Estimates for ideal, clean interfaces

Within estimated r²SCAN+rVV10, Fm-3m HgPo(110) on Pm-3m TiIr3(100) is found to have a work of separation W_sep of 2.96 J/m². Within estimated r²SCAN+rVV10, a film of cubic LaS(100) on cubic VRh3(110) is found to have a work of separation W_sep of 2.84 J/m². Within estimated r²SCAN+rVV10, a film of cubic TiN(100) on cubic V3Si(100) is found to have a work of separation W_sep of 2.67 J/m². Within estimated r²SCAN+rVV10, a film of cubic YH2(111) on hexagonal WC(10-10) is found to have a work of separation W_sep of 3.14 J/m². Within estimated r²SCAN+rVV10, a film of tetragonal W2B(211) on rhombohedral GeTe(11-20) (remark: this method failed a lab check: work of separation) is found to have a work of separation W_sep of 2.48 J/m². Within estimated r²SCAN+rVV10, Fm-3m Au(111) on Fm-3m Co2MnSi(111) is found to have a work of separation W_sep of 3.17 J/m². Within estimated r²SCAN+rVV10, a film of tetragonal Nb5Si3(101) on cubic Pd16S7(110) is found to have a work of separation W_sep of 3.91 J/m². a film of tetragonal CuAu(001) on hexagonal C(0001) was studied in estimated r²SCAN+rVV10, where its work of separation W_sep equals 0.78 J/m². a film of cubic HoTl(110) on cubic TiPtGe(110) was studied in estimated r²SCAN+rVV10 (remark: this method failed a lab check: work of separation), where its work of separation W_sep equals 2.78 J/m². Within estimated r²SCAN+rVV10, a film of cubic V3Sn(111) on cubic Li2Te(111) (remark: this method failed a lab check: work of separation) is found to have a work of separation W_sep of 1.03 J/m². Within estimated r²SCAN+rVV10, a film of tetragonal MnGa(001) on cubic ScN(100) (remark: this method failed a lab check: work of separation) is found to have a work of separation W_sep of 2.06 J/m². Within estimated r²SCAN+rVV10, a film of cubic Mg2Si(110) on monoclinic HfS3(001) is found to have a work of separation W_sep of 0.82 J/m². a film of tetragonal YSi2(103) on orthorhombic ScGe2(010) was studied in estimated r²SCAN+rVV10, where its work of separation W_sep equals 1.91 J/m². Within estimated r²SCAN+rVV10, a film of TiN(001) on TiSi(110) (FeB structure) (remark: this method has passed no lab check, and failed one on pairs that react) is found to have a work of separation W_sep of 1.78 J/m². Within estimated r²SCAN+rVV10, Fd-3m PrMg2(111) on R-3m La2GeI2(0001) (remark: this method failed a lab check: work of separation) is found to have a work of separation W_sep of 0.56 J/m². a film of orthorhombic RuB2(001) on orthorhombic Mg2PN3(100) was studied in estimated r²SCAN+rVV10 (remark: this method failed a lab check: work of separation), where its work of separation W_sep equals 1.77 J/m².